Source of all values: a machine-learned model estimating the named method's output, not calculations or measurements. Some random noise has been added.

Turning to an overlayer of ruthenium aluminide (110) on calcium fluoride (110) (fluorite structure) with 6.0e14 boron atoms per square centimetre at the buried interface (remark: this method failed a lab check: a work of adhesion's change between two substrates), the ML-estimated r²SCAN+rVV10 impurity-modified work of separation amounts to 0.7 J/m^2.
For the relaxed work of separation (cost per unit area of detaching the film, with the impurity on the more favourable face) for molybdenum(110) in contact with zirconium nitride (110) (rock salt structure) across an interface containing 7.9e14 atoms/cm² of chlorine (remark: this method has passed no lab check, and failed one on pairs that react), the ML-estimated r²SCAN+rVV10 value is 1.0 J/m^2.
In ML-estimated HSE06, the binding energy (positive if they attract) (between neutral defects) associated with interstitial Nb next to interstitial W in alpha-quartz GeO2 (P3121) is 1.0 eV.
The ML-estimated HSE06 value of the pairing energy (positive if bound) for neutral defects for interstitial Zn next to interstitial Zr in zinc-blende ZnSe (F-43m) is about 0.6 eV.
For interstitial Nb next to interstitial Zr in zinc-blende GaP (F-43m), the binding energy Eb (neutral defects, positive = bound) expected from ML-estimated HSE06 is about 2.0 eV.
Applied to silver(001) bonded to zirconium nitride (001) (rock salt structure) with 5.7 atoms of zirconium per square nanometre in between (remark: not checked against measurements), ML-estimated r2SCAN gives the relaxed adhesion energy (work per area to split the interface, minimized over which surface keeps the impurity) as 2.2 J/m^2.
Question: For the complex formed by a Te substitutional on O and a Sc interstitial defect in monoclinic HfO<sub>2</sub>, what is the E<sub>b</sub> for neutral defects (energy released on pairing) in ML-estimated HSE06? Answer: 0.3 eV.
With ML-estimated r2SCAN, the best-site segregation energy for a substitutional tin atom at the plane of contact between a-Zn$_{0.7}$Zr$_{0.3}$O$_{1.3}$ and silicon(001) (remark: an idealized interface; a learned potential made the glass) is -0.19 eV.
Estimated Eb (neutral defects, positive means attraction) for a substitutional vanadium atom paired with interstitial F in Si (ML-estimated HSE06): 2.2 eV.
With exchange and correlation described by ML-estimated HSE06, the association energy (isolated defects minus complex) for neutral pair from neutral constituents for H on Ge's site next to Li on Ge's site in zinc-blende SiGe (F-43m, an ordered alloy) is 1.8 eV.
When a S_O-Te_O pair in rutile GeO₂ (P4₂/mnm, no. 136) is treated with ML-estimated HSE06, the binding energy (positive if they attract) (between neutral defects) is -0.30 eV.
